Estimated by a model fitted to DFT

Formula, Space group, System, Functional, Result
monoclinic ZrO2, -, Te on the O sublattice next to Hf at a site normally held by Zr, ML-HSE06, binding energy when E_F lies at the host's own trapped hole's level 0.14 eV
diamond cubic Si, -, nearest-neighbor pair of a chromium interstitial and a chlorine atom at an interstitial site, ML-predicted HSE06, binding energy (positive if they attract) (Cl_i(0) + Cr_i(0) → Cl_i–Cr_i(0)) 1.07 eV
monoclinic HfO2, -, complex of Li on the Hf sublattice and the Nb-on-Hf substitution at nearest-neighbour separation, ML-predicted HSE06, E_B (neutral) 3.09 eV
zinc-blende InP, F-43m, O on P's site next to a vacancy of In, ML-estimated HSE06, "complex binding energy, O_P(+1) + v_In(-3) → O_P–v_In(-2) 1.96 eV"
wurtzite BeO, -, Ni interstitial in the first coordination shell of an extra H atom between lattice sites, estimated HSE06, binding energy (positive if they attract) (between neutral defects) 2.03 eV
α-quartz SiO2, P3221, P_Si-Na_i complex, ML-HSE06, binding energy with pair and constituents neutral 3.72 eV
bixbyite Y2O3, -, S atom occupying an O site beside As replacing an O atom, ML-estimated HSE06, binding energy (positive if they attract) (As_O(+2) + S_O(0) → As_O–S_O(+2)) 1.46 eV
diamond-cubic Ge, Fd-3m, nearest-neighbour pair of C occupying one Ge site and the Zn-on-Ge substitution, ML-HSE06, pair binding energy (C_Ge(0) + Zn_Ge(-2) → C_Ge–Zn_Ge(-2)) 0.4 eV